Properties predicted by machine learning for materials that may not exist.

At the ML-r2SCAN with hybrid band edges level, a-LaO1.29N0.14 on GaN (remark: a learned potential made the glass; this method failed a lab check) shows an electron barrier of 1.16 eV.
At the ML-r2SCAN meta-GGA level, the Hf2Se3(101) surface (Pnma) shows a work function of 4.37 eV.
At the ML-r2SCAN+rVV10 level, Mg9BeZn2Se12 (P-43m) shows a mean linear thermal expansion at 300 K of 5.6 ppm/K.
According to ML-r2SCAN meta-GGA, Ir21Cr2Al2Ca3 (P21) has a shear modulus of 109 GPa.
At the ML-r2SCAN meta-GGA level, Ga2CuCd (R-3m) shows an estimated band gap of 0.00 eV.
According to ML-HSE06 hybrid DFT, Ni3CuTe4 (P-43m) has an estimated band gap of 0.00 eV.
At the ML-r2SCAN with HSE06 band edges level, IrGa on AlN(0001) (remark: this method failed a lab check) shows an electron barrier of 2.79 eV.
According to ML-G0W0 with spin-orbit coupling, Ba5Ca3Be2H20 (P31m) has an estimated band gap of 4.51 eV.
At the ML-r2SCAN meta-GGA level, Li3Y7Ge2S8 (Amm2) shows a formation energy of -1.95 eV per atom.
At the ML-r2SCAN meta-GGA level, the Pt2Fe13(103) surface (P-1) shows a work function of 4.48 eV.
At the ML-r2SCAN with HSE06's shift level, Se58Hf20Sb12Zn10 glass (remark: a learned potential made the glass; this method failed a lab check) shows an estimated Tauc gap of 1.88 eV.
At the ML-r2SCAN+D4 level, the LaCa4S5(001) surface (I4/mmm) shows a surface energy of 0.60 J/m².